compound  symmetry  system  functional  remark  result
CdBeSe2  Pna21  -  ML-r2SCAN+rVV10  -  bulk modulus K 66 GPa
TaCu₂  #194  -  ML-DFT (r2SCAN)  -  shear modulus G 86 GPa
amorphous Ti0.7Hf0.3O2 on Si  -  -  ML-r2SCAN with hybrid band edges  a learned potential made the glass; this method failed a lab check  CBO (barrier for electrons) 0.28 eV
Ba2NbFe4O9  R32  -  ML-r2SCAN+U  -  predicted band-gap energy 1.31 eV
Cd₃BaTe₄  #121  tellurium-on-cadmium antisite defect  ML-DD-RSH-CAM  further charges may be stable  ε(1+/0) − E_v 0.59 eV
NiRu on amorphous SiO2  -  -  ML-DFT (r2SCAN)  a learned potential made the glass; this method failed a lab check  metal gate effective work function 4.35 eV
P4/nmm BaHI(001) on F-43m GaAs(111)A, fit 2  -  -  ML-r2SCAN+rVV10 with HSE06 band edges  -  valence band offset of BaHI with respect to GaAs -1.50 eV
YCu₂Ge₂  #12  (100) facet  ML-DFT (r2SCAN)  -  WF 3.43 eV
NaLiRuF₆  #15  neutral ruthenium vacancy, Ru-rich  ML-DFT (r2SCAN)  -  formation energy 5.75 eV
Ba₂Ag₆Zn₃  #189  (101̄0) facet  ML-DFT (r2SCAN)  -  WF 3.00 eV
Rb₃CeY₃Se₈  #166  (101̄7) facet, from the bulk band edges  ML-hybrid DFT (HSE06)  -  IP 5.10 eV
FeSbO3  P21/c  -  ML-r2SCAN+rVV10  -  predicted band-gap energy 1.37 eV
Sc₃Se  #63  (110) facet  ML-r2SCAN+rVV10  -  specific surface energy 1.31 J m⁻²
Sr₄Ca₄Ge₅O₁₈  #113  -  ML-DFT (r2SCAN)  -  hole effective mass m_h* 15.2 m_e
Ti₃Nb₂O₁₁  #15  -  ML-r2SCAN+U  -  enthalpy of formation -3.13 eV per atom
amorphous Al₀.₉Sr₀.₁OxNy (N/(N+O) = 0.07)  -  -  ML-DFT (r2SCAN)  a learned potential made the glass  form. energy -2.99 eV per atom
SnTi₂O₅  #59  -  ML-DFT (r2SCAN)  -  shear modulus G 32.9 GPa
Sb  #166  isolated In solute atom  ML-r2SCAN+rVV10  -  enthalpy of solution from the pure element 0.12 eV
CaGa₂Si₂O₈  #2  at 300 K  ML-DFT (r2SCAN)  -  lattice thermal conductivity κ_l in the absence of isotopic disorder 2.65 W/(m K)
AlN(0001̄) contacted by Os  -  -  ML-DFT (r2SCAN)  -  energy per unit interface area 3.48 J m⁻²
Sc₂B₃H₃N₆  #15  -  ML-DFT (r2SCAN)  -  predicted band-gap energy 2.54 eV
Al5As3S3  Pna21  -  ML-r2SCAN+rVV10  -  predicted band-gap energy 2.27 eV
Sc18Ta2Nb8Ga3Ag3C14  P-6m2  -  ML-DFT (r2SCAN)  -  predicted band-gap energy 0.00 eV
Pr₄InTe₈Mo₃  #156  -  ML-r2SCAN+rVV10  -  enthalpy of formation -0.95 eV per atom